formula & space group & system & theory & remark & result \\
\hline
81ZrO2–19MgO glass (mol%) & - & - & ML-r²SCAN+rVV10 & a learned potential made the glass & Young's modulus 139 GPa \\
BaCdSe4Si & No. 40 & Ba vacancy defect, at the allowed chemical potentials that minimize its formation energy & ML-r²SCAN with HSE06 band edges & further charges may be stable & formation energy with Fermi level in mid gap 0.63 eV \\